# A fitted model's guesses

Calculations on rock salt-structured LiF(001) with an In(101) overlayer with ML-r2SCAN+rVV10 with HSE06 band edges yield an n-type barrier height of 5.9 eV. With ML-r2SCAN+rVV10 with HSE06 band edges, we obtain for rock salt-structured KBr(110) with a Tl(0001) overlayer an n-type barrier height of 2.1 eV. Calculations on cubic perovskite-structured KTaO₃(110) with a K(110) overlayer with ML-r2SCAN+rVV10 with HSE06 band edges yield an n-type barrier height of -0.7 eV. Calculations on fluorite-structured SrF₂(110) with a Cu₃Au(111) overlayer with ML-r2SCAN+rVV10 with HSE06 band edges yield an n-type barrier height of 4.2 eV. With ML-r2SCAN+rVV10 with HSE06 band edges, we obtain for Al3Sc(111) on BaO(001) (rock salt structure) an n-type barrier height of 0.4 eV. With ML-r2SCAN+rVV10 with HSE06 band edges, we obtain for antifluorite-structured Na₂O(111) with a Pd(111) overlayer an n-type barrier height of 2.6 eV. Calculations on Ce(001) on LiCl(110) (rock salt structure) with ML-r2SCAN+rVV10 with HSE06 band edges yield an n-type barrier height of 2.3 eV. Calculations on SiC(101̄0) (4H type) with a Mo(110) overlayer with ML-r2SCAN+rVV10 with HSE06 band edges yield an n-type barrier height of 1.6 eV. Calculations on scheelite-structured SrMoO₄(112) with a TiN(001) overlayer with ML-r2SCAN+rVV10 with HSE06 band edges yield an n-type barrier height of 0.5 eV. With ML-r2SCAN+rVV10 with HSE06 band edges, we obtain for Pb(111) on TiO2(110) (brookite structure) an n-type barrier height of 0.4 eV. Calculations on K(110) on LaScO3(001) (orthorhombic perovskite structure) with ML-r2SCAN+rVV10 with HSE06 band edges yield an n-type barrier height of 1.5 eV. With ML-r2SCAN+rVV10 with HSE06 band edges, we obtain for fluorite-structured BaF₂(110) with a CuPd(110) overlayer an n-type barrier height of 4.2 eV. With ML-r2SCAN+rVV10 with HSE06 band edges, we obtain for Mg-terminated cubic perovskite-structured KMgF₃(001) with a CuAu(101) overlayer an n-type barrier height of 5.0 eV. With ML-r2SCAN+rVV10 with HSE06 band edges, we obtain for calcite-structured MgCO₃(101̄4) with a Pt(001) overlayer an n-type barrier height of 3.6 eV. Calculations on rhombohedral oxyfluoride-structured YOF(0001) with an Au(001) overlayer with ML-r2SCAN+rVV10 with HSE06 band edges yield an n-type barrier height of 3.9 eV. Calculations on rutile-structured MgF₂(100) with an Al₃Sc(111) overlayer with ML-r2SCAN+rVV10 with HSE06 band edges yield an n-type barrier height of 2.3 eV. With ML-r2SCAN+rVV10 with HSE06 band edges, we obtain for orthorhombic perovskite-structured NaTaO₃(010) with a Tl(0001) overlayer an n-type barrier height of 0.4 eV. Calculations on cuprite-structured Cu₂O(111) with a Cu(111) overlayer with ML-r2SCAN+rVV10 with HSE06 band edges yield an n-type barrier height of 1.0 eV. Calculations on Pt(111) on KMgF3(110) (cubic perovskite structure) with ML-r2SCAN+rVV10 with HSE06 band edges yield an n-type barrier height of 4.5 eV. Calculations on bixbyite-structured Y₂O₃(110) with a CuZn(110) overlayer with ML-r2SCAN+rVV10 with HSE06 band edges yield an n-type barrier height of 2.4 eV. Calculations on A-type sesquioxide-structured La₂O₃(0001) with a Ni(111) overlayer with ML-r2SCAN+rVV10 with HSE06 band edges yield an n-type barrier height of 2.1 eV. With ML-r2SCAN+rVV10 with HSE06 band edges, we obtain for rhombohedral trifluoride-structured AlF₃(011̄2) with a Cu(001) overlayer an n-type barrier height of 1.9 eV. With ML-r2SCAN+rVV10 with HSE06 band edges, we obtain for Ni(111) on SrO(001) (rock salt structure) an n-type barrier height of 2.4 eV. With ML-r2SCAN+rVV10 with HSE06 band edges, we obtain for SnO2-terminated cubic perovskite-structured BaSnO₃(001) with a Pd(001) overlayer an n-type barrier height of 0.6 eV.